# ML estimates (not simulated directly)

- Tl3In2ClO4 in I4cm: ML-r²SCAN+rVV10 conduction-band effective mass 0.41 m_0
- AlZn2AgTe4 in I-42m, No. 121: ML-r²SCAN+rVV10 conduction-band effective mass 0.136 m_0
- Rb3AsSe4 in C2/m: ML-r²SCAN+rVV10 conduction-band effective mass 0.89 m_0
- Zr2HfBa3O9 in P-3m1, No. 164: ML-r²SCAN conduction-band effective mass 0.63 m_0
- KCsSeTe in P3m1, No. 156: ML-r²SCAN+rVV10 conduction-band effective mass 0.35 m_0
- C18H32N4O4 in P-1, No. 2: ML-r²SCAN+rVV10 conduction-band effective mass 5.9 m_0
- C24H24MnN6O2S2 in P-1, No. 2: ML-r²SCAN+rVV10 conduction-band effective mass 6.5 m_0
- UZrK3Cs3Br12 in P21/c, No. 14: ML-r²SCAN+rVV10 conduction-band effective mass 13.7 m_0
- SnSr2 in P63/m, No. 176: ML-r²SCAN conduction-band effective mass 0.198 m_0
- GaInSr2Te5 in Cmc21, No. 36: ML-r²SCAN+rVV10 conduction-band effective mass 0.28 m_0
- CaAg9SnSb3S15 in Cc: ML-r²SCAN+rVV10 conduction-band effective mass 0.28 m_0
- FeCs2BrCl3 in Amm2, No. 38: ML-r²SCAN+rVV10 conduction-band effective mass 14.6 m_0
- C14H18Cl2CrN2 in P-1: ML-r²SCAN+rVV10 conduction-band effective mass 12.7 m_0
- lead molybdate in P21/c, No. 14: ML-r²SCAN+U conduction-band effective mass 2.8 m_0
- CuTiO3 in R-3, No. 148: ML-r²SCAN conduction-band effective mass 6.1 m_0
- SnLaRbS4 in P21/m, No. 11: ML-r²SCAN+rVV10 conduction-band effective mass 0.91 m_0
- Mn8H8BrCl7O8 in P1, No. 1: ML-r²SCAN+U+rVV10 conduction-band effective mass 0.53 m_0
- TiCs2IBr5 in I4mm, No. 107: ML-r²SCAN+rVV10 conduction-band effective mass 2.8 m_0
- HfCu4O4 in Immm, No. 71: ML-r²SCAN conduction-band effective mass 0.81 m_0
- TiIn2S5 in C2/m, No. 12: ML-r²SCAN+rVV10 conduction-band effective mass 1.10 m_0
- potassium tetraiodopalladate in I4/mmm, No. 139: ML-r²SCAN+rVV10 conduction-band effective mass 0.54 m_0
- BiGa2Pa3Te8S4 in P-1, No. 2: ML-r²SCAN+rVV10 conduction-band effective mass 7.1 m_0
- CsKMnBr4 in Cmmm: ML-r²SCAN+U conduction-band effective mass 0.58 m_0
- YRbFr2Cl6 in P-1, No. 2: ML-r²SCAN+rVV10 conduction-band effective mass 0.79 m_0